{"compound": "CaYB8", "space_group": "Cmmm", "method": "ML-DFT (r2SCAN)", "cohesive energy [eV per atom]": 6.1}
{"compound": "Ta2W2Ru", "space_group": "I4/mmm", "method": "ML-DFT (r2SCAN)", "cohesive energy [eV per atom]": 7.9}
{"compound": "Hf₃NRe₂", "space_group": "P4₁32", "method": "ML-DFT (r2SCAN)", "cohesive energy [eV per atom]": 7.4}
{"compound": "Ce₂CoCuSn₄", "space_group": "Amm2", "method": "ML-r²SCAN+rVV10", "cohesive energy [eV per atom]": 4.4}
{"compound": "Bi₅Pt₁₀V₁₂Zn₃", "space_group": "Fddd", "method": "ML-DFT (r2SCAN)", "cohesive energy [eV per atom]": 4.7}
{"compound": "GeNiO₉Si₃", "space_group": "P-6c2", "method": "ML-r²SCAN+rVV10", "cohesive energy [eV per atom]": 6.0}
{"compound": "ordered Ta₀.₅Nb₀.₅Sb₂", "space_group": "Cm", "method": "ML-DFT (r2SCAN)", "cohesive energy [eV per atom]": 4.4}
{"compound": "AsMgPSn", "space_group": "Cc", "method": "ML-DFT (r2SCAN)", "cohesive energy [eV per atom]": 3.2}
{"compound": "Nb₅W₃", "space_group": "Im-3m", "method": "ML-DFT (r2SCAN)", "cohesive energy [eV per atom]": 7.1}
{"compound": "AgBa₈Pd₂", "space_group": "C2/m", "method": "ML-DFT (r2SCAN)", "cohesive energy [eV per atom]": 2.8}
{"compound": "Au₂La₂Rh", "space_group": "P4/mbm", "method": "ML-DFT (r2SCAN)", "cohesive energy [eV per atom]": 4.9}
{"compound": "LaMgTe₄Y", "space_group": "P1", "method": "ML-r²SCAN+rVV10", "cohesive energy [eV per atom]": 4.4}